ML-r2SCAN gives Ca₂Pd₅In (I4/mmm, tetragonal) an intrinsic resistivity at 300 K of 8.8 μΩ-cm.
ML-PBEsol predicts that RhO₂ (rhodium dioxide) (I4/m, tetragonal) has an intrinsic resistivity at 300 K of 73 μΩ-cm.
ML-r2SCAN gives Ta2FeAl4Ir2 (I4/mmm) an intrinsic resistivity at 300 K of 21.1 μΩ-cm.
ML-PBEsol + SOC gives Ni₂In₃ (P3̄m1, trigonal) an intrinsic resistivity at 300 K of 7.7 μΩ-cm.
ML-PBEsol + SOC predicts that Cu₄Ag₃Au₂ (C2/m, monoclinic) has an intrinsic resistivity at 300 K of 3.32 μΩ-cm.
ML-r2SCAN predicts that Fe5Al8 (R-3m) has an intrinsic resistivity at 300 K of 61 μΩ-cm.
ML-PBEsol + SOC predicts that SrAlGe₃ (I4mm, tetragonal) has an intrinsic resistivity at 300 K of 19.6 μΩ-cm.
ML-r2SCAN gives Ag₂Au₂Ga₃ (C2/m, monoclinic) an intrinsic resistivity at 300 K of 15.2 μΩ-cm.